These calculated values have been blurred a little, so none is exact.

The predicted segregation energy E_seg from the bulk for S for Ge in plane 1 (site 7, with 3 Ti, 2 Ge and 1 Si as neighbours) at a contact of amorphous Ti0.50(Si,Ge)0.50 on Si0.5Ge0.5, wide sample 3, using approximate HSE06 with spin–orbit coupling, is -2.27 eV.
The entry for a bilayer with LaOCl on top of MoSe2 (remark: this method failed a lab check: barrier for holes) records the approximate r2SCAN+rVV10 with HSE06 band edges barrier height for holes going from MoSe2 to LaOCl as 2.3 eV.
This section concerns the Cr_i-Al_Si complex in Si, whose donor ionization energy (0/+) in approximate HSE06 is about 0.80 eV.
The acceptor ionization energy (−/0) that approximate r²SCAN assigns to the Ti_Si-F_C complex in 4H-CSi (#186) is about 2.30 eV.
Turning to the Fe_Ga-Cd_Ga complex in GaN, the approximate HSE06 binding energy (energy released on pairing) for Fermi level at the valence band maximum amounts to about 0.30 eV.
For the La_Sr-La_Sr complex in antiferrodistortive O3SrTi (remark: sensitive to the host's soft mode; the perfect host can distort, which the reference lacks), approximate HSE06 gives the binding energy (energy released on pairing) for neutral defects as -0.11 eV.
For the (+/2+) charge transition level below the CBM for the Vac_O-Y_Ge complex in α-quartz GeO2 (#152) (remark: a lower state of Y_Ge–v_O(+2) may be missing), the approximate HSE06 value is 4.92 eV.
In approximate r²SCAN, the Ea for diffusion associated with Vac_Pt-mediated Ge_Pt diffusion in Pt is about 0.9 eV.
Using approximate r2SCAN+rVV10 with HSE06 band edges, we find that the barrier height for holes going from MoSTe to WTeS for a bilayer with WTeS on top of MoSTe (remark: this method failed a lab check: barrier for holes) is about 1.6 eV.
If approximate r2SCAN+rVV10 is used for the Sn(100)–1L PtTe2 interface, the resulting work per unit area to rigidly separate the interface is 0.42 J m⁻².
The metastable (4−/3−) charge transition level below the CBM that approximate HSE06 assigns to P on Si's site next to P on Si's site in Si2N2O (Cmc21) (remark: some electrons of P_Si–P_Si(-4) may be the host's own; P_Si–P_Si(-4) may not be converged) is 0.6 eV.
Method: approximate r²SCAN; property: ΔE_seg (Si0.25Ge0.75 bulk → interface); structure: In substituting for Ge or Si at the interface of Ge grown on Si0.25Ge0.75(001) (0.79×10¹⁴ cm⁻²) (remark: the alloy is an ordered stand-in); value: -0.1 eV.
Result for the junction between Al0.5Ga0.5As0.75P0.25 and AlAs on a (110) GaAs substrate, approximate HSE06 with spin–orbit coupling level, barrier height for holes going from Al0.5Ga0.5As0.75P0.25 to AlAs: 0.1 eV.
With the approximate HSE06 functional, the binding energy (energy released on pairing) for neutral defects for the O_i-Sn_Ge complex in Ge works out to -0.30 eV.
The approximate r2SCAN+rVV10 with HSE06 band edges number for the barrier height for holes going from GaGeTe to PtTeSe of a bilayer with PtTeSe on top of GaGeTe (remark: this method failed a lab check: barrier for holes) is about 0.35 eV.
The approximate r²SCAN result for the barrier height for electrons going from GaN to In0.25Ga0.75N of the interface of In0.25Ga0.75N on GaN(0001) is about -0.59 eV.
